Estimates for ideal, clean interfaces

film of beryllium oxide (10-10) [P63mc] on RbHoS2(10-14) [R-3m] by ML-r2SCAN+rVV10 -> work of separation 0.78 J/m²
film of rhodium silicide (110) [P213] on cesium lead fluoride (100) [Pm-3m] by ML-r2SCAN+rVV10 (remark: this method failed a lab check: work of separation) -> work of separation 0.67 J/m²
Pn-3m SiC2N4(100) on R-3m Ba2PCl(10-14) by ML-r2SCAN+rVV10 -> work of separation 0.85 J/m²
film of CoPt(001) [P4/mmm] on Cu2CdSiTe4(001) [I-42m] by ML-r2SCAN+rVV10 (remark: this method failed a lab check: work of separation) -> work of separation 2.41 J/m²